| Compound | Symmetry | Functional | Ionic permittivity |
|---|---|---|---|
| B14 Fe7 O44 Sn14 W1 | P1, No. 1 | ML-r²SCAN+U and HSE06 | 7.8 |